Output of a DFT surrogate for materials that may not exist.

[ML-r²SCAN+rVV10] hexagonal cadmium sulfide (112̄0)/cubic beryllium telluride (110) junction: interface dipole Δ = -0.17 eV
[ML-r²SCAN+rVV10] Fm-3m Xe(100) on R-3 ZnPtF6(12-32): interface dipole Δ = -0.52 eV
[ML-r²SCAN+rVV10] R-3m Bi4Te3(10-11) on F-43m TiPtGe(110): interface dipole Δ = 0.09 eV
[ML-r²SCAN+rVV10] hexagonal manganese antimonide (101̄0)/cubic aluminum arsenide (111)A junction: interface dipole Δ = 0.15 eV
[ML-r²SCAN+rVV10] P6/mmm TaB2(10-11) on I-4 ZnGa2Se4(001), fit 3: interface dipole Δ = -0.25 eV
[ML-r²SCAN+rVV10] trigonal neodymium oxysulfide (0001)/hexagonal manganese telluride (0001) junction: interface dipole Δ = -0.13 eV
[ML-r²SCAN+rVV10] P63/mmc Lu(0001) on R-3m B6O(10-11): interface dipole Δ = -1.22 eV
[ML-r²SCAN+rVV10] cubic niobium-germanium (110)/NbRuAs (110) [F4̄3m] junction: interface dipole Δ = -0.22 eV
[ML-r²SCAN+rVV10] cubic strontium sulfide (100)/orthorhombic scandium aluminate (100) junction: interface dipole Δ = -0.69 eV
[ML-r²SCAN+rVV10] Fm-3m Li2Te(110) on F-43m ZnS(110): interface dipole Δ = -0.85 eV
[ML-r²SCAN+rVV10] cubic lithium chloride (100)/cubic lead selenide (100) junction: interface dipole Δ = -0.03 eV
[ML-r²SCAN+rVV10] cubic indium arsenide (110)/cubic barium zirconate (100) junction: interface dipole Δ = 1.15 eV
[ML-r²SCAN+rVV10] cubic gallium phosphide (110)/cubic carbon (111) junction: interface dipole Δ = -1.68 eV
[ML-r²SCAN+rVV10] tetragonal molybdenum dioxide (001)/tetragonal potassium tetrafluoroaluminate (102) junction, coincidence cell 3: interface dipole Δ = 0.35 eV
[ML-r²SCAN+rVV10] cubic sodium oxide (111)/tetragonal magnesium fluoride (110) junction: interface dipole Δ = -0.79 eV
[ML-r²SCAN+rVV10] monoclinic zinc metavanadate (001)/monoclinic bismuth dioxide (001) junction: interface dipole Δ = 0.46 eV